A fitted model's guesses for possibly hypothetical materials (not simulated directly)

Calculations on crystalline Ti3Al on Al2O3, interfacial oxygen 7 nm⁻² with ML-r2SCAN meta-GGA (remark: a learned potential made the glass) yield a work of separation W_sep without relaxation of 2.3 J/m2.
Calculations on crystalline Ru3Hf on amorphous Al2O3 with ML-r2SCAN meta-GGA (remark: a learned potential made the glass) yield a work of separation W_sep without relaxation of 2.9 J/m2.
Calculations on crystalline NbTaC2 on HfO2 with ML-r2SCAN meta-GGA (remark: a learned potential made the glass) yield a work of separation W_sep without relaxation of 1.8 J/m2.
Calculations on CdOs on Al2O3 with ML-r2SCAN meta-GGA (remark: a learned potential made the glass) yield a work of separation W_sep without relaxation of 0.6 J/m2.
Calculations on CdPt on ZrO2 with ML-r2SCAN meta-GGA (remark: a learned potential made the glass) yield a work of separation W_sep without relaxation of 1.1 J/m2.
With ML-r2SCAN meta-GGA, we obtain for crystalline Zr3TiN4 on amorphous ZrO2 with 7 O/nm² between them (remark: a learned potential made the glass) a work of separation W_sep without relaxation of 5.0 J/m2.
Calculations on crystalline OsMo on HfSiO4 with ML-r2SCAN meta-GGA (remark: a learned potential made the glass) yield a work of separation W_sep without relaxation of 1.7 J/m2.
With ML-r2SCAN meta-GGA, we obtain for crystalline HfTaC2 on HfO2, interfacial oxygen 2 nm⁻² (remark: a learned potential made the glass) a work of separation W_sep without relaxation of 3.9 J/m2.
Calculations on ReTc on Al2O3 with ML-r2SCAN meta-GGA (remark: a learned potential made the glass) yield a work of separation W_sep without relaxation of 2.2 J/m2.
Calculations on crystalline Hf3MoC4 on amorphous HfO2 with 2 O/nm² between them with ML-r2SCAN meta-GGA (remark: a learned potential made the glass) yield a work of separation W_sep without relaxation of 3.7 J/m2.
Calculations on crystalline HfCoN2 on HfO2 with ML-r2SCAN meta-GGA (remark: a learned potential made the glass) yield a work of separation W_sep without relaxation of 2.4 J/m2.
Calculations on crystalline TaTiN2 on Al2O3 with ML-r2SCAN meta-GGA (remark: a learned potential made the glass) yield a work of separation W_sep without relaxation of 0.9 J/m2.